* Hf2RhIrAs2 (space group Pm), substitutional Se impurity at the As site (SeAs): ML-r²SCAN with HSE06 band edges (remark: further charges may be stable) (+/0) defect level below the bottom of the conduction band 0.03 eV
* Cu2CdGeSe2S2 (space group C2), substitutional Ir impurity at the Cu site (IrCu): ML-r²SCAN with HSE06 band edges (remark: further charges may be stable) (+/0) defect level below the bottom of the conduction band 0.42 eV